Machine-learning estimates, not calculations

We ran ML-estimated r2SCAN+rVV10 on BaAu2O4(112)/barium hydride bromide (001) and found that its work of separation W_sep is 0.97 J m-2.
When PZT 50/50 (100) [perovskite (110)]/indium phosphide (110) is calculated with ML-estimated r2SCAN+rVV10, the work of separation W_sep is 1.21 J m-2.
We ran ML-estimated r2SCAN+rVV10 on yttrium diboride (10-11)/LiC(011) (remark: this method failed a lab check: work of separation) and found that its work of separation W_sep is 1.01 J m-2.
We ran ML-estimated r2SCAN+rVV10 on trinickel phosphide (101)/copper indium sulfide (110) (remark: this method failed a lab check: work of separation) and found that its work of separation W_sep is 1.52 J m-2.
We ran ML-estimated r2SCAN+rVV10 on tetragonal molybdenum dioxide (001)/YZn(110) and found that its work of separation W_sep is 3.25 J m-2.
We ran ML-estimated r2SCAN+rVV10 on P-3m1 Ni2In3(01-11) on Fm-3m ZrN(100) and found that its work of separation W_sep is 1.55 J m-2.
When antimony(0001)/tin disulfide (0001) is calculated with ML-estimated r2SCAN+rVV10 (remark: this method failed a lab check: work of separation), the work of separation W_sep is 0.29 J m-2.
We ran ML-estimated r2SCAN+rVV10 on dicobalt boride (101)/zinc oxide (11-20) (remark: this method failed a lab check: work of separation) and found that its work of separation W_sep is 1.65 J m-2.